Surrogate-model predictions for known or invented materials (not first-principles results)

| Formula | Theory | Remark | Average coordination number of the cations |
|---|---|---|---|
| Hf₀.₅₄Si₀.₄₆O₁.₃₈N₀.₄₁ glass | ML-r2SCAN+rVV10 | a learned potential made the glass | 5.09 |